Predictions of a model fitted to DFT for materials that may not exist (not calculations).

* bismuth tin oxide (Fd-3m): ML-r²SCAN vibrational free energy (50 K) 56 meV/atom
* CaTi2S5 (calcium titanium sulfide) (Pbam): ML-r²SCAN elastic constant (C66) 29 GPa
* cubic FeS2(100) covered by orthorhombic Ta3N5(110): ML-r²SCAN+rVV10 interface dipole -0.1 eV
* MgZn2O3 (Imm2), at 300 K: ML-r²SCAN four phonon percent of heat carrying phonons scattering 7